Machine-learning estimates, not calculations

formula & theory & remark & work of separation [J/m²] \\
\hline
rhombohedral NaHF$_2$(11$\bar{2}$0)/trigonal Mg$_3$Sb$_2$(0001) interface & ML-estimated r2SCAN+rVV10 & - & 0.75 \\
tetragonal Ta$_3$B$_2$(111)/rhombohedral NiS(02$\bar{2}$1) interface & ML-estimated r2SCAN+rVV10 & - & 3.82 \\
tetragonal CaGeN$_2$(110)/orthorhombic Zn$_2$SnO$_4$(100) [spinel (110)] interface & ML-estimated r2SCAN+rVV10 & - & 1.46 \\
orthorhombic PtSi(100)/cubic CaSe(100) interface & ML-estimated r2SCAN+rVV10 & this method failed a lab check: work of separation & 0.9 \\
cubic TaC(100)/cubic LiZn(100) interface & ML-estimated r2SCAN+rVV10 & - & 2.15 \\
Pm-3m MgPd(100) on P63/mmc Sr(10-10) & ML-estimated r2SCAN+rVV10 & - & 2.29 \\
Pnnm RuP2(101) on Fm-3m CrN(100) & ML-estimated r2SCAN+rVV10 & - & 1.83 \\
ReB$_2$(11$\bar{2}$0)/Na(110) interface & ML-estimated r2SCAN+rVV10 & this method has passed no lab check, and failed one on pairs that react & 1.83 \\
tetragonal LaOBr(001)/tetragonal ZnAl$_2$Te$_4$(100) interface & ML-estimated r2SCAN+rVV10 & - & 0.15 \\
orthorhombic ZrGe(001)/TiSi$_2$(021) [Cmcm] interface & ML-estimated r2SCAN+rVV10 & - & 2.26 \\
LiYF$_4$(101)/La(001) interface & ML-estimated r2SCAN+rVV10 & this method failed a lab check: a work of adhesion's change between two substrates & 0.51 \\
Fd-3m Bi2Ir2O7(100) on P-421c Pd4S(001) & ML-estimated r2SCAN+rVV10 & - & 2.18 \\
hexagonal Er(0001)/rhombohedral Sr$_2$NBr(10$\bar{1}$4) interface & ML-estimated r2SCAN+rVV10 & this method failed a lab check: work of separation & 1.12 \\
cubic HoNiSb(110)/orthorhombic Gd$_3$NbO$_7$(100) interface & ML-estimated r2SCAN+rVV10 & - & 1.62 \\
P42/mnm ZnSb2O6(101) on F-43m BAs(110) & ML-estimated r2SCAN+rVV10 & - & 1.74 \\
monoclinic Pt$_3$Si(10$\bar{1}$)/cubic KH(110) interface & ML-estimated r2SCAN+rVV10 & this method failed a lab check: work of separation & 1.66 \\